This document contains no calculations or measurements, only machine-learned estimates of what each named method would give. Some random noise has been added.

For Zn at a site normally held by In paired with interstitial vanadium at nearest-neighbour distance in InP (F-43m), we find the surrogate HSE06 complex binding energy (sum of the two neutral formation energies minus that of the neutral pair) to be 1.7 eV.
System: Ba on the N sublattice as a nearest neighbour of interstitial N in Si2N2O; functional: surrogate HSE06; binding energy (separated minus paired, all defects neutral): 7.4 eV.
System: Sc substituting for Ga in the first coordination shell of the Br-on-As substitution in zinc-blende GaAs; functional: surrogate HSE06; complex binding energy (sum of the two neutral formation energies minus that of the neutral pair): 1.2 eV.
For the pair stabilization energy (energy saved by combining two neutral defects into a neutral complex) of a complex of Br on the Se sublattice and one Mo atom in place of a host Zn atom at nearest-neighbour separation in ZnSe, surrogate HSE06 yields 0.44 eV.
Surrogate HSE06 defect-pair binding energy for Si on the Ce sublattice paired with vanadium at an interstitial site at nearest-neighbour distance in fluorite CeO2 (remark: all defects neutral): 3.1 eV.
Surrogate HSE06 puts the neutral binding energy (referenced to the two isolated neutral defects, positive if pairing is favoured) for the first-neighbour pair formed by the Cu_i defect and a vacancy on the In sublattice in InP (F-43m) at about 3.4 eV.
The surrogate HSE06 pair stabilization energy (energy saved by combining two neutral defects into a neutral complex) for quartz-type GeO2 with a vacancy on the Ge sublattice sitting right next to Li at an interstitial site is about 4.7 eV.
For substitutional Hf on the Ga site and a single Mo interstitial side by side in GaN (P63mc), the surrogate HSE06 defect binding energy (pair and separate parts all uncharged, positive means bound) is 0.7 eV.
According to surrogate HSE06, the binding energy for a complex of substitutional P on the C site and Ni at an interstitial site at nearest-neighbour separation in 4H-SiC (remark: all defects neutral) equals 1.26 eV.
Within the surrogate HSE06 approximation, the binding energy (neutral pair relative to its separate neutral parts, positive if bound) for a single Au atom replacing Hf directly beside an empty Hf lattice site in monoclinic HfO2 takes the value 1.2 eV.
Method: surrogate HSE06; property: pair binding energy; structure: Hf at a site normally held by Sn directly beside La on the Sn sublattice in litharge-type SnO (remark: all defects neutral); value: -0.29 eV.
The surrogate HSE06 value of the pairwise binding energy for the nearest-neighbour configuration of substitutional Si on the Ga site and Nb occupying one In site in InGaAs2 (remark: all defects neutral) is about 0.24 eV.
The short answer is that the surrogate HSE06 pairing energy (isolated neutral defects minus neutral pair, positive if bound) for a single vanadium interstitial and substitutional Br on the F site in adjacent positions in the CaF2 lattice is about -0.28 eV.
Based on surrogate HSE06, the defect-pair binding energy (all species neutral, positive for attraction) for one Mo atom in an interstitial position and the Te_Se substitutional defect side by side in zinc-blende ZnSe is estimated at about 0.8 eV.
